Provenance: each value below was estimated by a machine-learned model emulating the named method, and none was calculated or measured. Some random noise has been added.

For the work of separation for the Cr(110)/MgO(001) (rock salt type) boundary decorated with 6.3 atoms of sulfur per square nanometre (remark: this method failed a lab check: a work of adhesion's change between two substrates), the ML-r2SCAN+rVV10 value is about 0.5 J/m².
The interfacial work of separation (both surfaces relaxed, impurity retained by the one that binds it more strongly) obtained with ML-DFT-r2SCAN for the Sn(100)-on-ZrO2(110) (polar orthorhombic hafnia structure) interface carrying 0.33 ML of nitrogen (remark: not checked against measurements) is about 1.1 J/m².
System: a Sb<sub>Ge</sub>-V<sub>Ge</sub> pair in zinc-blende Si<sub>0.5</sub>Ge<sub>0.5</sub> (an ordered alloy); functional: ML-DFT-HSE06; binding energy (positive if they attract) (between neutral defects): 1.4 eV.
What does ML-DFT-HSE06 give for the E_bind for neutral defects (energy released on pairing) of Cl on C's site next to Pd on Si's site in 4H-SiC (P63mc)? about 4.7 eV.
[ML-DFT-r2SCAN] The segregation energy for a single tungsten interstitial at an interface site in the a-Al2Ti2O7/Si(001) stack (remark: an idealized interface; a learned potential made the glass) is -0.1 eV.
When a single gallium atom replacing Ge at the interface of Ge(110) with an overlayer of V3Si (remark: an idealized interface) is treated with ML-DFT-r2SCAN, the energy of segregation (dopant at the optimal interface site minus dopant in the semiconductor) is -0.6 eV.
In the ML-DFT-r2SCAN description of Au(001) bonded to ScB2(10-11) (aluminium diboride type) with 7.2 atoms of chromium per square nanometre in between (remark: not checked against measurements), the relaxed work of separation (cost per unit area of detaching the film, with the impurity on the more favourable face) is 3.2 J/m².
We consider a Bi–Se defect pair (Bi_Hf–Se_O) in m-HfO2, for which the ML-DFT-HSE06 E_bind (isolated defects minus complex) for neutral pair from neutral constituents is about 0.04 eV.
Note that the ML-r2SCAN+rVV10 relaxed work of separation (cost per unit area of detaching the film, with the impurity on the more favourable face) for the Pd(001)/YTaO4(010) (M′-fergusonite type) boundary decorated with 1.0e15 fluorine atoms per square centimetre (remark: this method failed a lab check: a work of adhesion's change between two substrates) is about 0.9 J/m².
What does ML-DFT-HSE06 give for the vacancy-dopant cluster binding energy (amount by which the neutral cluster lies below all its isolated neutral parts) of the Te3ZnV cluster in diamond cubic Si (Fd-3m)? 10.5 eV.
The predicted work of separation (relaxed, with the impurity staying on whichever surface gives the lower energy) for Mo2C(111) (ζ-Fe2N type) coated with Cu(001), with nitrogen at a coverage of 1/2 ML at the boundary (remark: this method has passed no lab check, and failed one on pairs that react), using ML-r2SCAN+rVV10, is 2.28 J/m².
